Estimated by a model fitted to DFT

Task: estimate the estimated HSE result for a complex of Hf-site Be and O-site N in baddeleyite-type hafnia (remark: shallow levels aren't counted).
Answer: transition level above valence band (+2/+1) 2.07 eV